compound	symmetry	case	functional	remark	result
monoclinic GeSi2Te5	C2/m, No. 12	Te on the Si site, in the growth limit that most favours this defect	ML-r2SCAN+rVV10 with HSE06 band edges	further charges may be stable	defect formation energy E^f for a mid-gap Fermi level 1.14 eV
W2B contact on SiGe (001)	-	-	ML-r2SCAN meta-GGA	-	interfacial energy 1.77 J/m²
amorphous SiO2–HfO2 dielectric stack incorporating a layer of Be–Ta–O with cation fractions of 50% Be and 50% Ta	-	-	ML-r2SCAN meta-GGA	a learned potential made the glass; this method failed a lab check; the HfO2 is largely crystalline	threshold-voltage change (ΔVTH) 0.017 V
R-3m NaErS2(0001) on P4/nmm LaOF(001)	-	-	ML-r2SCAN+rVV10	this method failed a lab check	work of separation (WoS) 0.65 J/m²
a-SiO2-Na2O-B2O3 (molar ratio 80.2:14.4:5.4)	-	-	ML-r2SCAN with HSE06's shift	a learned potential made the glass; this method failed a lab check	predicted Tauc gap 6.46 eV
monoclinic DyBi4Cl2O6	Cm, No. 8	(001)-oriented surface	ML-r2SCAN+rVV10	-	γ_surf 0.32 J/m²
cubic CaSe (calcium selenide)	Fm-3m, No. 225	Se-site F	ML-DD-RSH-CAM	further charges may be stable	ε(0/+) − Ev 3.37 eV
hexagonal AlSe (aluminum monoselenide)	P63/mmc, No. 194	interstitial H	an ML model of the study of a defect (r2SCAN+rVV10, against HSE06's band edges)	further charges may be stable	ΔEf of the defect at midgap under optimal growth conditions for its formation 1.48 eV